Rough figures, taken from calculations and perturbed at random

Crystal  Case  Functional  Binding energy (energy cost of separating the pair) for S_O¹⁻ + Zr_Hf⁰ -> (S_O-Zr_Hf)¹⁻ [eV]
monoclinic HfO₂  substitutional sulfur on the oxygen site adjacent to substitutional zirconium on the hafnium site (SO–ZrHf)  approximate hybrid DFT (HSE06)  0.42